Surrogate-model predictions

Within estimated HSE06 hybrid DFT, C on Sn's site next to Te on O's site in rutile SnO2 in P42/mnm is found to have a binding energy (energy released on pairing) for C_Sn (q = 0) + Te_O (q = +6) → (C_Sn-Te_O) (q = +6) of 3.15 eV.

The B–Be complex (BHf–BeHf) in monoclinic hafnium oxide in P21/c was studied in ML-predicted HSE06 hybrid DFT, where its binding energy (energy released on pairing) for neutral pair from neutral constituents equals 1.52 eV.